Predictions of a model fitted to DFT for real and hypothetical materials (not simulated directly)

trigonal CoRh2 (#164) by ML-r2SCAN, quasi-harmonic to first order -> α_V/3 at room temperature (r2SCAN) 10.0 10⁻⁶/K
monoclinic Cs2GeOS2 (#12) by ML-r2SCAN, quasi-harmonic to first order -> α_V/3 at room temperature (r2SCAN) 28.7 10⁻⁶/K
tetragonal Cu3CrS4 (#121) by ML-r²SCAN -> α_V/3 at room temperature 9.3 10⁻⁶/K
orthorhombic RuSb2 (#58) by ML-r²SCAN -> α_V/3 at room temperature 7.1 10⁻⁶/K
orthorhombic FeInZrS3 (#63) by ML-r2SCAN, quasi-harmonic to first order -> α_V/3 at room temperature (r2SCAN) 20.1 10⁻⁶/K
orthorhombic BaYON (#29) by ML-r²SCAN -> α_V/3 at room temperature 6.9 10⁻⁶/K
hexagonal Zr4GaC3 (#194) by ML-r²SCAN -> α_V/3 at room temperature 6.4 10⁻⁶/K
MnAl7Sb2 (I4/mmm) by ML-r2SCAN, quasi-harmonic to first order -> α_V/3 at room temperature (r2SCAN) 15.7 10⁻⁶/K
monoclinic ZnHf2O5 (#9) by ML-r2SCAN, quasi-harmonic to first order -> α_V/3 at room temperature (r2SCAN) 5.3 10⁻⁶/K
tetragonal ScCo2N2 (#139) by ML-r2SCAN, quasi-harmonic to first order -> α_V/3 at room temperature (r2SCAN) 8.5 10⁻⁶/K
CaGeP2 (P-1) by ML-r2SCAN, quasi-harmonic to first order -> α_V/3 at room temperature (r2SCAN) 12.0 10⁻⁶/K
hexagonal Mn2BO (#187) by ML-r2SCAN, quasi-harmonic to first order -> α_V/3 at room temperature (r2SCAN) 10.7 10⁻⁶/K
cubic LaHoC2Se (#224) by ML-r2SCAN, quasi-harmonic to first order -> α_V/3 at room temperature (r2SCAN) 9.9 10⁻⁶/K
monoclinic Sc6AlP2Se3 (#12) by ML-r2SCAN+rVV10 -> α_V/3 at room temperature 10.6 10⁻⁶/K
hexagonal BaIr6As4 (#191) by ML-r2SCAN, quasi-harmonic to first order -> α_V/3 at room temperature (r2SCAN) 9.3 10⁻⁶/K
cubic Ni2TiO4 (#227) by ML-r2SCAN+U -> α_V/3 at room temperature 5.8 10⁻⁶/K
Y2Sc6TiCu4 (Pmc21) by ML-r²SCAN -> α_V/3 at room temperature 11.0 10⁻⁶/K
orthorhombic Y2Zn2O5 (#62) by ML-r2SCAN, quasi-harmonic to first order -> α_V/3 at room temperature (r2SCAN) 7.1 10⁻⁶/K
trigonal Bi20Se3 (#164) by ML-r²SCAN -> α_V/3 at room temperature 14.9 10⁻⁶/K
monoclinic K2UPuN4 (#10) by ML-r2SCAN, quasi-harmonic to first order -> α_V/3 at room temperature (r2SCAN) 11.9 10⁻⁶/K
rhombohedral Y6WO12 (#148) by ML-r²SCAN -> α_V/3 at room temperature 7.9 10⁻⁶/K
Ir2AlGa (Fm-3m) by ML-r2SCAN, quasi-harmonic to first order -> α_V/3 at room temperature (r2SCAN) 9.0 10⁻⁶/K
Sc2Tc3Co (R-3m) by ML-r2SCAN, quasi-harmonic to first order -> α_V/3 at room temperature (r2SCAN) 7.3 10⁻⁶/K
MgMoO3 (P21/c) by ML-r2SCAN+U -> α_V/3 at room temperature 7.2 10⁻⁶/K